Surrogate-model predictions

{"compound": "WN(0001) deposited on TiSe(101̄0)", "method": "ML-estimated r2SCAN+rVV10", "W_sep [J m⁻²]": 3.25}
{"compound": "Ho(101̄0) deposited on hexagonal NbN(101̄0)", "method": "ML-estimated r2SCAN+rVV10", "W_sep [J m⁻²]": 3.47}
{"compound": "hexagonal Co(101̄0) deposited on ZrRh₃(111)", "method": "ML-estimated r2SCAN+rVV10", "W_sep [J m⁻²]": 4.19}
{"compound": "hexagonal Co(101̄0) deposited on BaAg₅(0001)", "method": "ML-estimated r2SCAN+rVV10", "W_sep [J m⁻²]": 2.34}
{"compound": "Hf-terminated aluminium diboride-type HfB₂(0001)/Cu₃Au(111) interface", "method": "ML-estimated r2SCAN+rVV10", "remark": "this method has passed no lab check, and failed one on pairs that react", "W_sep [J m⁻²]": 4.21}
{"compound": "R-3m KErTe2(0001) on P-3m1 Pr2O3(0001)", "method": "ML-estimated r2SCAN+rVV10", "W_sep [J m⁻²]": 0.2}
{"compound": "Ta₃N₅(110) deposited on Sr₃BiN(100)", "method": "ML-estimated r2SCAN+rVV10", "W_sep [J m⁻²]": 2.02}
{"compound": "Al(100) deposited on FeAl₃Si₂(001)", "method": "ML-estimated r2SCAN+rVV10", "W_sep [J m⁻²]": 2.07}
{"compound": "CaAg(010) deposited on trigonal La₂O₃(0001)", "method": "ML-estimated r2SCAN+rVV10", "remark": "this method failed a lab check: work of separation", "W_sep [J m⁻²]": 0.84}
{"compound": "Cu₃Sn(021) deposited on Sb(0001)", "method": "ML-estimated r2SCAN+rVV10", "W_sep [J m⁻²]": 0.82}
{"compound": "TiSi₂(010) [Cmcm] deposited on NbGa₃(101)", "method": "ML-estimated r2SCAN+rVV10", "W_sep [J m⁻²]": 3.17}
{"compound": "P63/mmc WB2(0001) on Fm-3m Co2MnGa(111)", "method": "ML-estimated r2SCAN+rVV10", "W_sep [J m⁻²]": 5.36}
{"compound": "TmTl(110) deposited on SiSe₂(110)", "method": "ML-estimated r2SCAN+rVV10", "remark": "this method failed a lab check: work of separation", "W_sep [J m⁻²]": 1.01}
{"compound": "Ag₂BaSnSe₄(010) deposited on Sr₂PdO₃(001)", "method": "ML-estimated r2SCAN+rVV10", "W_sep [J m⁻²]": 0.35}
{"compound": "KN₃(112) deposited on B₆O(101̄1)", "method": "ML-estimated r2SCAN+rVV10", "W_sep [J m⁻²]": 1.61}
{"compound": "molybdenum disilicide-type MoSi₂(001)/Pb(001) interface", "method": "ML-estimated r2SCAN+rVV10", "remark": "this method has passed no lab check, and failed one on pairs that react", "W_sep [J m⁻²]": 1.42}
{"compound": "I4/m Ti5Se4(110) on P213 PtAl(100)", "method": "ML-estimated r2SCAN+rVV10", "W_sep [J m⁻²]": 1.45}
{"compound": "NdZn(110) deposited on Nb₃Sn(100)", "method": "ML-estimated r2SCAN+rVV10", "W_sep [J m⁻²]": 2.82}
{"compound": "Fm-3m Co2MnGa(111) on F-43m AlAs(111)A", "method": "ML-estimated r2SCAN+rVV10", "remark": "this method failed a lab check: work of separation", "W_sep [J m⁻²]": 2.84}
{"compound": "R-3c LaAlO3(11-20) on Pnma LaGaO3(100)", "method": "ML-estimated r2SCAN+rVV10", "W_sep [J m⁻²]": 3.43}
{"compound": "I4/mmm MoSi2(001) on Pm-3m ErMg(111)", "method": "ML-estimated r2SCAN+rVV10", "W_sep [J m⁻²]": 3.33}
{"compound": "HfRu(110) deposited on CaMg₂Sb₂(0001)", "method": "ML-estimated r2SCAN+rVV10", "remark": "this method failed a lab check: work of separation", "W_sep [J m⁻²]": 1.68}
{"compound": "V₃Si(100) deposited on OsSi(110)", "method": "ML-estimated r2SCAN+rVV10", "remark": "this method failed a lab check: work of separation", "W_sep [J m⁻²]": 4.37}
{"compound": "In(001) deposited on Cu₃VS₄(110)", "method": "ML-estimated r2SCAN+rVV10", "remark": "this method failed a lab check: work of separation", "W_sep [J m⁻²]": 0.93}
{"compound": "SrHg(110) deposited on Ca₃BiN(110)", "method": "ML-estimated r2SCAN+rVV10", "remark": "this method failed a lab check: work of separation", "W_sep [J m⁻²]": 1.05}
{"compound": "V₃Si(100) deposited on CsAuCl₃(001)", "method": "ML-estimated r2SCAN+rVV10", "remark": "this method failed a lab check: work of separation", "W_sep [J m⁻²]": 0.9}
{"compound": "BaH₂(001) deposited on Li₂S(111)", "method": "ML-estimated r2SCAN+rVV10", "W_sep [J m⁻²]": 0.83}
{"compound": "BaZnOS(010) deposited on tetragonal GeO₂(110)", "method": "ML-estimated r2SCAN+rVV10", "W_sep [J m⁻²]": 1.3}
{"compound": "MnPS₃(001) deposited on HgI₂(001)", "method": "ML-estimated r2SCAN+rVV10", "W_sep [J m⁻²]": 0.19}
{"compound": "SnO₂(100) deposited on Ca₃WO₆(101̄)", "method": "ML-estimated r2SCAN+rVV10", "W_sep [J m⁻²]": 2.39}
{"compound": "K(100) deposited on Nb₅N₆(101̄0)", "method": "ML-estimated r2SCAN+rVV10", "W_sep [J m⁻²]": 1.21}
{"compound": "Ti-terminated 211 MAX-type Ti₂SC(0001)/La(001) interface", "method": "ML-estimated r2SCAN+rVV10", "remark": "this method has passed no lab check, and failed one on pairs that react", "W_sep [J m⁻²]": 2.38}